Estimated by a model fitted to DFT

polar orthorhombic HfO2, diffusion of interstitial iron, +2 charge state by ML-estimated DFT-HSE06 → migration barrier 2.83 eV
ZrO2 [P42/nmc], Mn migration by the interstitial mechanism, tetragonal, charge +4 by surrogate DFT-r2SCAN → migration barrier 2.28 eV
4H-SiC, diffusion of interstitial nitrogen, +2 charge state by surrogate DFT-HSE06 → migration barrier 2.48 eV
θ-Al2O3, diffusion of interstitial silver, +2 charge state by ML-predicted DFT-r2SCAN → migration barrier 0.5 eV
bixbyite Sc2O3, diffusion of interstitial vanadium, +2 charge state by ML-estimated DFT-r2SCAN → migration barrier 2.09 eV
zinc-blende GaAs, diffusion of interstitial rhenium, +1 charge state by ML-estimated DFT-HSE06 → migration barrier 1.23 eV